Zn4Ag12Ge5Pd15 in Fm-3m / ML-PBEsol / ρ(300 K) 15.5 μΩ cm
Zr2GeSiS2 in P-4m2 / ML-r²SCAN, quasi-harmonic to first order / direction-averaged linear expansion coefficient α_L(300 K) computed with the r2SCAN functional 9.6 ppm/°C
amorphous Si-Al-O-N (cation ratio Si:Al = 96:4, N/(N+O) = 0.23) / ML-HSE06 (remark: a learned potential made the glass) / estimated electronic gap counting tail states 4.92 eV
Sc2Si2O7 in C2/m, No. 12, point defect C_O / ML-r²SCAN with HSE06 band edges (remark: further charges may be stable) / (+1/0) defect level above the top of the valence band 3.05 eV